These calculated values have been blurred a little, so none is exact.

Question: For S on Si's site next to interstitial Ni in diamond cubic Si (Fd-3m), what is the Eb (neutral defects, isolated defects minus complex) in approximate HSE? Answer: 0.61 eV.
Turning to 6H SiC(0001)B on Cmcm TlI(010), the approximate r2SCAN+rVV10 with HSE06 band edges conduction band lineup (SiC measured from TlI) amounts to about 0.66 eV.
The table lists the approximate HSE Eb (neutral defects, isolated defects minus complex) for Va(As)–Va(Ga) in zinc-blende AsGa (remark: v_As can rearrange into a lower defect; v_Ga can rearrange into a lower defect) as about 3.04 eV.
The approximate HSE functional places the energy change on moving the impurity from the main interface site to the Ga site in the bulk of GaAs for Cd in place of Ga or In at the interface of In0.5Ga0.5P on GaAs(001) (1.56×10¹⁴ per cm²) at about 0.1 eV.
Using approximate r²SCAN, we find that the upper-bound migration barrier for 3D percolation for W migration by the interstitial mechanism in AlN (P63mc, wurtzite, charge +2, unpaired electrons: 2) is 2.03 eV.
Within approximate HSE, the Eb (Ca(Al)⁻ + Zn(Al)⁻ -> (Ca(Al)-Zn(Al))²⁻, isolated defects minus complex) for Ca(Al)–Zn(Al) in w-AlN comes to about -0.22 eV.
The value we adopt for the approximate HSE Eb (Mg(Si)⁻ + O(i)⁰ -> (Mg(Si)-O(i))⁻, isolated defects minus complex) of Mg(Si)–O(i) in 4H-CSi is about 2.09 eV.
The approximate r²SCAN result for the segregation energy relative to bulk silicon of Cl in an interfacial interstitial site of the Si0.5Ge0.5/Si(001) heterostructure (0.84·10¹⁴ at./cm²) (remark: the alloy is an ordered stand-in) is -0.1 eV.
Note that the approximate r²SCAN E(solute at interface) − E(solute in bulk In0.5Al0.5As) for O replacing As at the interface between In0.5Al0.5As and the In0.5Ga0.5As(001) substrate (1.44·10¹⁴ at./cm²) is about -0.02 eV.
Method: approximate r²SCAN; property: grain-boundary segregation free energy ΔG_seg; structure: the Ag(I) alloy at 850 K; value: about -0.72 eV.
Within the approximate HSE06 + SOC approximation, the valence band lineup (InAs measured from Al0.5Ga0.5Sb) for the interface of InAs with AlxGa1−xSb (x = 0.5) grown on GaSb(001) takes the value -0.20 eV.
Using approximate HSE, we find that the E_CBM - E(+/3-) for N on O's site next to a vacancy of La in rhombohedral LaAlO3 (R-3c) is 3.38 eV.
Method: approximate r2SCAN (VASP, relaxed, k points: 3, spin orbit: False); property: E_seg relative to the bulk; structure: In for Ge in the film (site 11, with 4 Ti, 2 Ge and 1 Si as neighbours) at a contact of amorphous Ti0.50(Si,Ge)0.50 on Si0.5Ge0.5, wide sample 4; value: about -0.8 eV.
The Eb (Sn(C)⁰ + C(i)⁰ -> (Sn(C)-C(i))⁰, isolated defects minus complex) obtained with approximate r²SCAN for Sn(C)–C(i) in diamond (C) (remark: Sn_C–C_i(0) may not be converged) is about 2.3 eV.
Within the approximate HSE06 + SOC approximation, the conduction band lineup (In0.5Al0.5As0.75P0.25 measured from InAs0.25P0.75) for InAs0.25P0.75/In0.5Al0.5As0.75P0.25 on InP(001) takes the value about 0.38 eV.
Estimated metastable E(-/2-) - E_VBM for N(O)–H(i) in hexagonal La2O3 (P-3m1) (approximate HSE): 2.87 eV.
In the case of S(N)–Va(N) in wurtzite AlN, the E(+/0) - E_VBM from approximate PBE0 is about 4.32 eV.
The value we adopt for the approximate r2SCAN+rVV10 with HSE06 band edges conduction band lineup (WSeTe measured from phosphorene) of WSeTe on phosphorene is about 1.6 eV.
